- La<sub>6</sub>Y<sub>9</sub>Ni<sub>3</sub>Bi<sub>13</sub> intermetallic (P4/nmm): ML-r2SCAN+rVV10 compression modulus 65 GPa
- GdGa<sub>2</sub>P<sub>2</sub>HO<sub>10</sub> (P2<sub>1</sub>/c): ML-DFT (r2SCAN) compression modulus 123 GPa
- Sc2Sn3TeO12 (Cmm2): ML-DFT (r2SCAN) compression modulus 196 GPa
- Co2GaAs (P21): ML-DFT (r2SCAN) compression modulus 155 GPa
- Mo5Mn4Fe (P4/mmm): ML-DFT (r2SCAN) compression modulus 169 GPa
- BaAg<sub>3</sub>Ga<sub>2</sub> intermetallic (Cmcm): ML-DFT (r2SCAN) compression modulus 60 GPa
- cerium manganese ruthenium germanide (CeMnRuGe<sub>2</sub>) (I-4m2): ML-DFT (r2SCAN) compression modulus 110 GPa
- BaMnSe2 (Pm): ML-r2SCAN+rVV10 compression modulus 41 GPa
- Ni<sub>4</sub>CoSiGe<sub>2</sub> (I4/mcm): ML-DFT (r2SCAN) compression modulus 191 GPa
- IrNiZn<sub>4</sub> intermetallic (I4/mcm): ML-DFT (r2SCAN) compression modulus 147 GPa
- Ac12OCl34 (Pm): ML-DFT (r2SCAN) compression modulus 35 GPa
- La<sub>2</sub>YV<sub>18</sub>Sn<sub>6</sub>Ge<sub>12</sub> (P6/mmm): ML-DFT (r2SCAN) compression modulus 122 GPa
- ordered Sc<sub>5</sub>Al<sub>1.5</sub>In<sub>4.5</sub> (P4<sub>2</sub>/mnm): ML-DFT (r2SCAN) compression modulus 74 GPa
- BaSbO<sub>2</sub>F (Cmcm): ML-DFT (r2SCAN) compression modulus 53 GPa
- strontium zirconium aluminum silicide (Sr<sub>3</sub>ZrAlSi<sub>2</sub>) (P-3m1): ML-DFT (r2SCAN) compression modulus 36 GPa
- MnNb15As10 (P4/nmm): ML-DFT (r2SCAN) compression modulus 162 GPa